ML-r2SCAN predicts that W2Rh5Pt (space group Amm2) has a Drude plasma frequency of 3.72 eV.